According to ML-DFT-HSE06, interstitial H in Li3SbS4 [I-42m] (remark: further charges may be stable) has a transition level above valence band (+1/0) of 2.2 eV.
According to ML-r²SCAN with HSE06 band edges, interstitial Sn in LaSnF7 [P21] (remark: further charges may be stable) has a transition level above valence band (+1/0) of 5.4 eV.
According to ML-DFT-HSE06, interstitial H in V2Te2O9 [P21/c] (remark: further charges may be stable) has a transition level above valence band (+1/0) of 1.8 eV.
According to ML-DFT-HSE06, I on O's site in P2O5 [Cmcm] (remark: further charges may be stable) has a transition level above valence band (+1/0) of 4.1 eV.
According to ML-DFT-HSE06, O vacancy in BeCd2O3 [R-3m] (remark: further charges may be stable) has a transition level above valence band (+1/0) of 1.9 eV.
According to ML-r²SCAN with HSE06 band edges, Cu on Ba's site in BaZrWN4 [P21/m] (remark: further charges may be stable) has a transition level above valence band (+1/0) of 0.7 eV.
At the ML-r²SCAN with HSE06 band edges level, the point defect Gd_Ag in Ag2 Ni1 O4 Zn1 [C2/c, #15] (remark: further charges may be stable; 4f levels left out) shows a transition level above valence band (+1/0) of 1.2 eV.
At the ML-DFT-HSE06 level, the point defect H_i in Hg3 Mg1 Te4 [P-43m, #215] (remark: further charges may be stable) shows a transition level above valence band (+1/0) of 0.8 eV.